Neural-network predictions for possibly hypothetical materials:

Within an ML model of a dielectric-dependent hybrid with spin–orbit coupling, the β-Ga₂O₃/β-(AlₓIn₁₋ₓ)₂O₃ (x = 0.75) interface (substrate: β-Al₁.₅Ga₀.₅O₃(010)) (remark: this method failed a lab check) is found to have a CBM of β-Al₁.₅In₀.₅O₃ relative to β-Ga₂O₃ of 0.76 eV.
Within ML-r2SCAN+rVV10 with HSE06 band edges, the Al(100)/1L-MoSSe (Se side down) junction (remark: this method failed a lab check) is found to have an n-type Schottky barrier of 0.85 eV.
V_O⁰ in boron oxide (#167) (O-rich) was studied in ML-r2SCAN meta-GGA, where its formation energy E_f equals 6.58 eV.
Within ML-r2SCAN meta-GGA, a (001) slab of Mn₃Fe₂ (#139) is found to have an electron work function of 3.81 eV.
N_O in CaSnB₂O₆ (#148) was studied in ML-HSE06 hybrid DFT (remark: further charges may be stable), where its (+/0) CTL above the VBM equals 1.59 eV.
Within ML-r2SCAN meta-GGA, PbCu₄ (#160) is found to have an estimated E_gap of 0.00 eV.
CrIn₂S₄ (#74) was studied in ML-r2SCAN meta-GGA, where its estimated E_gap equals 0.00 eV.
Au(001) on VB(111) (CrB structure) was studied in ML-r2SCAN+rVV10 (remark: this method failed a lab check), where its ideal work of separation (W_sep) equals 2.99 J/m^2.
TcBe on amorphous Al2O3 was studied in ML-r2SCAN meta-GGA (remark: a learned potential made the glass), where its ideal work of separation with unrelaxed surfaces equals 2.49 J/m^2.
KH₃F₄ (#65) was studied in ML-r2SCAN meta-GGA, where its hole mass equals 10.3 mₑ.
A dilute Mn impurity in phosphorus (#64) was studied in ML-r2SCAN+rVV10, where its E_sol relative to the pure solute element equals 0.64 eV.
Within ML-r2SCAN+rVV10, amorphous Ba71Al16Ti13 oxide (remark: a learned potential made the glass) is found to have a Young's modulus of 47.2 GPa.
Within ML-r2SCAN+rVV10 with HSE06 band edges, TiO₂(110) [P4₂/mnm] covered by rhombohedral NaN₃(011̄2) is found to have a VBM of NaN₃ relative to TiO₂ of 0.53 eV.
PdZr₃Na₄Cs₆Cl₂₄ (#12) was studied in ML-r2SCAN+rVV10, where its enthalpy of formation equals -2.16 eV atom⁻¹.
amorphous Y68La21Si11 oxide was studied in ML-HSE06 hybrid DFT (remark: a learned potential made the glass), where its estimated band gap (tail states included) equals 5.01 eV.
Within ML-r2SCAN meta-GGA, a dilute Ba impurity in silver is found to have an E_sol relative to the pure solute element of 1.05 eV.
Within ML-r2SCAN meta-GGA, the (001) surface of Ca2OTe (P4/nmm) is found to have a surface energy per unit area of 0.29 J/m^2.
Ba6Ca7F26 (Immm) was studied in ML-HSE06 hybrid DFT, where its electronic dielectric constant equals 2.21.
Al₆Ta₃Rh (#156) was studied in ML-r2SCAN meta-GGA, where its bulk modulus B equals 168 GPa.
YIn on ZnSe(001) was studied in ML-r2SCAN meta-GGA, where its specific interfacial energy equals -1.52 J/m^2.
Sr2MgIn4Sn3 (P-4m2) was studied in ML-r2SCAN meta-GGA, where its bare plasma frequency ω_pl equals 4.50 eV.
Within ML-r2SCAN meta-GGA, the (112) surface of BaSrPF (P4/nmm) is found to have a surface energy per unit area of 0.56 J/m^2.
Within ML-DFT (PBEsol), GaIn₅Ge₂O₃ (#115) is found to have a rigidity modulus of 20.5 GPa.
Within ML-r2SCAN meta-GGA, Sn dissolved in Ag at 400 K is found to have a ΔG_seg (bulk → GB) of -0.17 eV.